Formula	Symmetry	System	Functional	Remark	Result
amorphous La0.9Te0.1O0.73N0.55	-	-	ML-r2SCAN+rVV10	a learned potential made the glass	formation energy -2.6 eV/atom
Ge/In0.1875Al0.75Ga0.0625As0.8125Sb0.1875 heterojunction, coherently strained to (001)-oriented GaSb	-	-	ML-HSE06 with spin–orbit coupling	this method failed a lab check	electron barrier from the first layer into the second 0.8 eV
PdS2O5	C2/c, monoclinic	-	ML-r2SCAN and r2SCAN+rVV10	-	static dielectric constant 5.5
amorphous Mg57Al18Sb17Y8 oxide	-	-	ML-r²SCAN	a learned potential made the glass	estimated gap with tail states 3.3 eV
amorphous Sn51As42Zn7 oxide	-	-	ML-r2SCAN+rVV10	a learned potential made the glass	Young's modulus 86 GPa
NaAlFe2O5	Cc, monoclinic	-	ML-r2SCAN+U	-	formation energy -2.2 eV/atom
CsCa7P15	R3m, rhombohedral	temperature: 300	ML-r2SCAN+rVV10	-	mean lattice thermal conductivity with one isotope of each element at 300 K by the Boltzmann equation in r2SCAN 1.8 W/(m K)
In0.3125Al0.6875N/In0.0625Al0.6875Ga0.25N heterojunction, coherently strained to (0001)-oriented GaN	-	-	ML-HSE06 with spin–orbit coupling	this method failed a lab check	hole barrier from the first layer into the second 0.4 eV
Ca4NiZn3	Amm2, orthorhombic	-	ML-r²SCAN	-	formation energy -0.2 eV/atom
C14H14ClNO5	P2_1, monoclinic	-	ML-GGA-PBEsol	-	estimated band gap 2.6 eV
amorphous H63Si37 (mass density 2.115 g cm⁻³)	-	-	ML-r2SCAN+rVV10	a learned potential made the glass	Young's modulus 77 GPa
amorphous Te59Se41	-	-	ML-r2SCAN+D3	a learned potential made the glass	formation energy 0.1 eV/atom